Formula  Space group  System  Functional  Remark  Result
calcium gallium molybdenum oxide (Ca$_2$GaMoO$_6$)  P2$_1$/c, monoclinic  (1 0 $\bar{1}$)-oriented surface, from the bulk band edges  ML-r2SCAN+U  -  ionization energy 4.87 eV
magnesium cadmium sulfide (MgCd$_4$S$_5$)  I$\bar{4}$, tetragonal  -  ML-HSE06  -  estimated band gap 2.58 eV
strontium tantalum cobalt oxide (Sr$_{10}$Ta$_5$Co$_3$O$_{27}$)  C2/c, monoclinic  V$_{\mathrm{O}}$ (q = 0), in the oxygen-rich limit  ML-r²SCAN  -  formation energy 3.53 eV
lutetium magnesium oxide (Lu$_2$Mg$_3$O$_6$)  C2/c, monoclinic  Mg$_{\mathrm{O}}$  ML-DD-RSH-CAM  further charges may be stable  transition level above valence band (+1/0) 5.72 eV
calcium rhodium boride (CaRhB)  P4/nmm, tetragonal  -  ML-r²SCAN  -  phonon-limited resistivity at 300 K 22.3 μΩ cm
RhIrBr2Se2  P21  -  ML-r²SCAN  -  bulk modulus 31.0 GPa
BaZrO$_3$(100)/trigonal SiO$_2$(10$\bar{1}$1), lattice match 2  -  -  ML-r2SCAN+rVV10 with HSE06 band edges  -  valence offset (film less substrate) 1.81 eV
Y-Pd-Al compound YPdAl  P$\bar{6}$2c, hexagonal  -  ML-r²SCAN  -  formation energy -0.90 eV per atom
La2Pd5Al3  Ibam  -  ML-r²SCAN  -  estimated band gap 0.00 eV
melt-quenched amorphous Hf$_{0.55}$Si$_{0.21}$Lu$_{0.14}$Al$_{0.1}$O$_{1.88}$  -  -  ML-r2SCAN+rVV10  a learned potential made the glass  Young's modulus 123 GPa
ZnHg$_3$TeS$_3$  Pbca, orthorhombic  -  ML-r²SCAN  without LO-TO splitting  highest zone-center phonon 307 cm⁻¹
SrSi$_2$S$_5$  Fd$\bar{3}$m, cubic  -  ML-HSE06  -  estimated band gap 3.80 eV
melt-quenched amorphous Sn$_{0.29}$Al$_{0.08}$Si$_{0.2}$P$_{0.43}$  -  -  ML-r2SCAN+rVV10  a learned potential made the glass  density 4.16 g/cm³
K2CaZr2I6O21  P-1  (101) surface  ML-r²SCAN  -  surface energy 0.42 J/m²
melt-quenched amorphous Ga$_{0.3}$Ge$_{0.1}$As$_{0.19}$Se$_{0.41}$  -  -  ML-r2SCAN with HSE06's shift  a learned potential made the glass; this method failed a lab check  estimated Tauc gap 1.29 eV
amorphous Al$_{0.5}$Zr$_{0.5}$O$_{1.27}$N$_{0.32}$ on GaN  -  -  ML-r2SCAN with hybrid band edges  a learned potential made the glass; this method failed a lab check  electron barrier 1.37 eV
barium yttrium sulfide (BaY$_2$S$_4$)  Pmmn, orthorhombic  -  ML-r2SCAN and HSE06  -  static dielectric constant 13.3
BiAsO$_4$  P$\bar{1}$, triclinic  As$_{\mathrm{i}}$, under the most favorable growth conditions for the defect  ML-r2SCAN with HSE06 band edges  further charges may be stable  formation energy with Fermi level in mid gap 2.46 eV
cobalt titanium nitride (CoTiN$_2$)  C2/m, monoclinic  -  ML-r2SCAN+rVV10  -  estimated band gap 0.05 eV
interface between largely disordered PtTi and amorphous HfO$_2$  -  -  ML-r²SCAN  a learned potential made the glass  unrelaxed work of separation 3.97 J/m²
LiMg$_2$FeCo$_5$Rh  C2/m, monoclinic  -  ML-r²SCAN  -  estimated band gap 0.00 eV
orthorhombic YVO$_3$  -  -  ML-r2SCAN+U  -  mean linear thermal expansion at 300 K 7.8 ppm/K
CuPd(110) coating on CaMoO$_4$(001)  -  -  ML-r2SCAN+rVV10  this method failed a lab check  work of separation 0.74 J/m²
Pt3Sn(111) on GeO2(0001) (quartz structure)  -  -  ML-r2SCAN+rVV10 with HSE06 band edges  -  electron barrier 0.75 eV